Surrogate-model predictions

formula	symmetry	system	method	migration barrier [eV]
SiC	P6$_{3}$mc, no. 186	Sn$_{i}$ diffusion, 4H, charge state +4	ML-estimated HSE06	3.19